A machine-learned model estimated all of the following values to approximate the stated functional; they are not calculations or measurements. Some random noise has been added.

As for a nearest-neighbor C$_{\mathrm{O}}$–Zn$_{\mathrm{Al}}$ pair in alpha-Al$_{2}$O$_{3}$, the pair binding energy (energy cost of separating the pair) for neutral pair from neutral constituents with ML-hybrid DFT (HSE06) comes out at about 0.3 eV.
Density functional theory with ML-hybrid DFT (HSE06) puts the binding energy (positive if they attract) (between neutral defects) for As on O's site next to S on O's site in bixbyite In2O3 (Ia-3) at -0.1 eV.
Turning to Li on Hf's site next to Re on Hf's site in HfZrO4 (Pc, an ordered alloy), the ML-hybrid DFT (HSE06) binding energy E_b for neutral pair from neutral constituents (energy released on pairing) amounts to 2.9 eV.
System: Na on C's site next to interstitial Fe in C (Fd-3m); functional: ML-hybrid DFT (HSE06); binding energy (energy released on pairing) for neutral defects: about 8.0 eV.
The entry for Re on In's site next to interstitial Fe in zinc-blende InP (F-43m) records the ML-hybrid DFT (HSE06) association energy for neutral defects (positive = bound) as 1.6 eV.
We consider an O-site vacancy next to Pd substituting for Hf ($\mathrm{V_{O}}$–$\mathrm{Pd_{Hf}}$) in monoclinic HfZrO$_{4}$ (Pc, no. 7, an ordered alloy), for which the ML-hybrid DFT (HSE06) association energy for neutral defects (positive = bound) is 5.0 eV.
According to ML-hybrid DFT (HSE06), the E_bind (neutral defects, energy cost of separating the pair) for B on La's site next to Y on La's site in hexagonal La2O3 (P-3m1) equals 0.52 eV.
For reference, the ML-hybrid DFT (HSE06) E$_b$ for neutral pair from neutral constituents (energy cost of separating the pair) for Br on O's site next to P on O's site in Cu2O (Pn-3m) is about 1.3 eV.
The binding energy for neutral pair from neutral constituents (isolated defects minus complex) for a complex of a niobium interstitial defect and phosphorus replacing arsenic in cubic BAs, according to ML-hybrid DFT (HSE06), is about 0.6 eV.
The table lists the ML-hybrid DFT (HSE06) binding energy (positive if they attract) (between neutral defects) for a Se–Cl defect pair (Se_P–Cl_P) in 3C-GaP as about 0.2 eV.
For the binding energy of the complex (positive means attraction) for neutral pair from neutral constituents of a carbon atom occupying an oxygen lattice site paired with a carbon interstitial in Hf1 O2 (#29), ML-hybrid DFT (HSE06) yields 3.75 eV.
Q: What is the ML-hybrid DFT (HSE06) complex binding energy (sum of the two neutral formation energies minus that of the neutral pair) for ML molybdenum ditelluride with a single O atom replacing Mo sitting right next to an extra B atom on the monolayer? A: 1.88 eV.
With ML-hybrid DFT (HSE06), the pairing energy (positive = bound) for neutral defects for the (Ru$_{\mathrm{i}}$–Cr$_{\mathrm{Zn}}$) defect complex in cubic ZnSe is 1.62 eV.
The entry for the Moᵢ-Fᵢ complex in hafnon (HfSiO₄) records the ML-hybrid DFT (HSE06) Eb (> 0 is attractive) for neutral pair from neutral constituents as 5.58 eV.
For substitutional Zn on the W site paired with substitutional Br on the Se site in 2H-tungsten diselenide (P6_3/mmc), the pairing energy (neutral defects, energy cost of separating the pair) expected from ML-hybrid DFT (HSE06) is 2.0 eV.
